Estimates for ideal, clean interfaces

Ti(0001)/LaAlO3(11−20) (rhombohedral perovskite structure); ML-predicted r2SCAN+rVV10 (remark: this method failed a lab check: a work of adhesion's change between two substrates); work of separation: 2.5 J/m²